At the ML-DFT (r2SCAN) level, SiZrTiTaOxNy glass (Si:Zr:Ti:Ta = 76:11:7:6, O:N = 63:37) (remark: a learned potential made the glass) shows a formation energy E_f of -2.19 eV/atom.
According to ML-DFT (r2SCAN), Ta₀.₅₄Si₀.₂₆Y₀.₂O₂.₁₇ glass (remark: a learned potential made the glass) has a formation energy E_f of -3.10 eV/atom.
At the ML-DFT (r2SCAN) level, SiAlYOxNy glass (Si:Al:Y = 41:40:19, O:N = 60:40) (remark: a learned potential made the glass) shows a formation energy E_f of -2.38 eV/atom.
According to ML-DFT (r2SCAN), amorphous Si59Sb23Ti18 oxynitride with 38% N (remark: a learned potential made the glass) has a formation energy E_f of -1.97 eV/atom.
According to ML-DFT (r2SCAN), SiYOxNy glass (Si:Y = 74:26, O:N = 61:39) (remark: a learned potential made the glass) has a formation energy E_f of -2.35 eV/atom.
At the ML-DFT (r2SCAN) level, Si₀.₈₁Al₀.₁₉O₁.₉₀₅ glass (remark: a learned potential made the glass) shows a formation energy E_f of -2.93 eV/atom.
According to ML-DFT (r2SCAN), Ti₀.₇₅Ge₀.₂₅O₂ glass (remark: a learned potential made the glass) has a formation energy E_f of -2.63 eV/atom.
According to ML-r2SCAN+D3, Ge₀.₁₈Te₀.₈₂ glass (remark: a learned potential made the glass) has a formation energy E_f of 0.09 eV/atom.
At the ML-r2SCAN+D3 level, Ge₀.₂₉As₀.₂₃Se₀.₄₈ glass (remark: a learned potential made the glass) shows a formation energy E_f of -0.08 eV/atom.
At the ML-DFT (r2SCAN) level, SiLaOxNy glass (Si:La = 58:42, O:N = 76:24) (remark: a learned potential made the glass) shows a formation energy E_f of -2.81 eV/atom.
According to ML-r2SCAN+D3, Si₀.₄₄Sb₀.₁₃Te₀.₄₃ glass (remark: a learned potential made the glass) has a formation energy E_f of 0.04 eV/atom.
According to ML-r2SCAN+D3, Sn₀.₀₈As₀.₁₉Te₀.₇₃ glass (remark: a learned potential made the glass) has a formation energy E_f of 0.09 eV/atom.
According to ML-DFT (r2SCAN), LaSiTiOxNy glass (La:Si:Ti = 53:40:7, O:N = 70:30) (remark: a learned potential made the glass) has a formation energy E_f of -2.78 eV/atom.
According to ML-r2SCAN+D3, Ge₀.₃₂Si₀.₀₇As₀.₁₄Se₀.₄₇ glass (remark: a learned potential made the glass) has a formation energy E_f of -0.13 eV/atom.
At the ML-DFT (r2SCAN) level, SiTaOxNy glass (Si:Ta = 54:46, O:N = 68:32) (remark: a learned potential made the glass) shows a formation energy E_f of -2.22 eV/atom.
According to ML-r2SCAN+D3, Mg₀.₁₅Ge₀.₀₈Te₀.₅₉Se₀.₁₈ glass (remark: a learned potential made the glass) has a formation energy E_f of -0.20 eV/atom.